# Machine-learning estimates for real and hypothetical materials

With an ML model of a dielectric-dependent hybrid+SOC, we obtain for K0.5Ag0.5SbO3/KTa0.25Nb0.75O3 on BaTi0.25Ge0.75O3(001) (remark: this method failed a lab check) a conduction-band edge of KTa0.25Nb0.75O3 above that of K0.5Ag0.5SbO3 of 1.43 eV. With ML-r2SCAN, we obtain for the Sr2LaMoO5N (110) surface (Cmc21, orthorhombic) a valence band maximum below the vacuum level of 5.08 eV. With ML-HSE06+SOC, we obtain for the ZnSe1−xTex (x = 0.6875)–InP heterointerface, pseudomorphic on ZnSe0.3125Te0.6875(001) (remark: this method failed a lab check) a conduction-band edge of InP above that of ZnSe0.3125Te0.6875 of -0.74 eV. Calculations on the InxGa1−xAs (x = 0.6875)–InAs1−xSbx (x = 0.125) heterointerface, pseudomorphic on Al0.75Ga0.25Sb(001) with ML-HSE06+SOC (remark: this method failed a lab check) yield a conduction-band edge of InAs0.875Sb0.125 above that of In0.6875Ga0.3125As of 0.01 eV. Calculations on cubic La2O3(110)/SiO2(100) [P43212] with ML-r2SCAN+rVV10 (remark: this method failed a lab check) yield a work of interfacial separation of 2.90 J/m2. Calculations on K3DySb2O6 (P-3m1, trigonal) with ML-r2SCAN yield a B0 of 48.9 GPa. Calculations on Pd(111) on Sr-ended SrHfO3(010) (orthorhombic perovskite structure) with ML-r2SCAN+rVV10 with HSE06 band edges yield an Ec − EF at the interface of 3.20 eV. Calculations on the HfPt3–InAs(001) interface with ML-r2SCAN yield an interface energy per unit area of 1.17 J/m2. Calculations on a crystalline Nb3Ru gate electrode on amorphous ZrO2, interfacial oxygen 4.5 nm⁻² with ML-r2SCAN (remark: a learned potential made the glass; this method failed a lab check) yield a metal gate effective work function of 3.94 eV. With ML-HSE06, we obtain for an Al interstitial (Al_{i}) in chalcopyrite copper aluminum telluride (remark: further charges may be stable) a (+/0) defect level above the top of the valence band of 1.65 eV. Calculations on K3ScF6 (P21/c, monoclinic) with ML-r2SCAN0 yield an estimated energy band gap of 7.71 eV. With ML-RPBE, we obtain for the Sr3Cu3Si (001) surface (C2/m, monoclinic) a CO adsorption energy using the revised PBE functional of Hammer, Hansen and Nørskov of -0.88 eV. Calculations on Cr3B2 (P4/mbm) with ML-r2SCAN yield a plasma energy ħω_p of 2.98 eV. Calculations on NiScTeO6 (P42nm, tetragonal) with ML-r2SCAN+U yield a B0 of 176 GPa. Calculations on VPd12Ga3 (P4/mmm, tetragonal) with ML-r2SCAN yield a plasma energy ħω_p of 3.13 eV. Calculations on Be2B2O5 (C2/c, monoclinic) with ML-PBEsol+U yield an εs of 7.0. Calculations on Mo85Cu12Si3 glass with ML-r2SCAN (remark: a learned potential made the glass; the modulus is about 15% above a fully relaxed glass's) yield a modulus of elasticity in tension of 166 GPa. Calculations on amorphous Ga62B38 oxynitride with 42% N with ML-r2SCAN (remark: a learned potential made the glass) yield a zero-frequency dielectric constant of 9.7. With ML-r2SCAN, we obtain for amorphous GeO2–MgO–La2O3 (71.2 mol% GeO2, 24.1 mol% MgO, 4.7 mol% La2O3) (remark: a learned potential made the glass) a formation energy per atom of -2.41 eV atom⁻¹. With ML-r2SCAN+rVV10, we obtain for the Mg8MnSb (012) surface (Pmmm, orthorhombic) a WF of 3.70 eV. Calculations on CuAu(110)/CaMg2N2(0001) with ML-r2SCAN+rVV10 (remark: this method failed a lab check) yield a work of interfacial separation of 1.45 J/m2. Calculations on Se and Lu on each other's sites in LuSe2 (C2/m) (charge: 0) with ML-r2SCAN yield an energy cost of swapping two nearby atoms of 4.51 eV. Calculations on Sn3O2F2 (P21/c, monoclinic) with ML-r2SCAN+rVV10 yield an enthalpy of formation of -1.87 eV atom⁻¹. With ML-r2SCAN, we obtain for ordered Ba0.5Sr0.5S2 (P-1, triclinic) (at a temperature of 300 K) a κ_lat without phonon-isotope scattering of 1.82 W m-1 K-1. Calculations on a neutral Te-site vacancy (VTe) in K6CuSi2Te8 (P-1, triclinic) (under tellurium-rich conditions) with ML-r2SCAN yield a formation energy of 0.78 eV. Calculations on sodium bismuthide (Fm-3m, cubic) with ML-r2SCAN+rVV10 (remark: without LO-TO splitting) yield a top zone-centre optical mode of 162 cm⁻¹. With ML-r2SCAN, we obtain for S solute in Ni at 650 K a free energy of grain boundary segregation of -1.23 eV. With ML-r2SCAN with HSE06 band edges, we obtain for BeCo on ZnO(000-1) (remark: this method failed a lab check) an Ec − EF at the interface of 0.02 eV. Calculations on the CaMnFeSi2 (001) surface (I-4m2, tetragonal) with ML-r2SCAN yield a WF of 2.17 eV. With ML-r2SCAN, we obtain for Cs2NdTbTe4 (P2/c) an enthalpy of formation of -1.69 eV atom⁻¹. Calculations on the Fe3SbAs2 (13-1) surface (P21/c, monoclinic) with ML-r2SCAN yield a surface energy γ of 0.82 J/m2. With ML-r2SCAN on a learned potential's paths, we obtain for Ga migration by the vacancy mechanism in Ga (Fm-3m) (path: the easiest) a migration barrier of 0.22 eV.